Estimates, from a fitted model

# ML-estimated bulk modulus [GPa]; ML-estimated fusion temperature [kelvin]; ML-estimated modulus of rigidity [GPa]; ML-estimated formation energy [eV/atom]; ML-estimated linear thermal expansion coefficient [10⁻⁶/K]
Ba2CaTl2(ZnO4)2: 103, 1547, 42.9, -2.02, 12
VAuO2: 174, 1733, 65, -1.64, 9
ZrTeSe: 34.2, 1624, 21.8, -1.26, 14
cubic Yb2ScC [Fm-3m]: 55, 1448, 24.8, -0.37, 11
MgMn2Sb2: 40.5, 1245, 24.8, -0.30, 15
Mg2FeF6: 99, 1365, 47.6, -3.39, 12
KAlTi2O6: 117, 1666, 65, -3.16, 7.6
Tl1.87Na0.13Mn2O7: 195, 1428, 67, -1.48, 9
Be0.94O0.06: 129, 1770, 130, -0.23, 10
Fe0.98Mn0.02O2H2: 49.5, 842, 29.3, -1.21, 16
LuAl0.36B11.64: 212, 2241, 184, -0.27, 5.4
Pr2Mn3Ge5: 89, 1457, 53, -0.58, 15
MgGeP2: 71, 1318, 32.9, -0.41, 4.3
HgSe0.45S0.55: 55, 1050, 15.8, -0.23, 7.5
Cs3SnBS5: 16.3, 936, 7.1, -1.09, 27
MgIr3O: 252, 1883, 102, -0.66, 8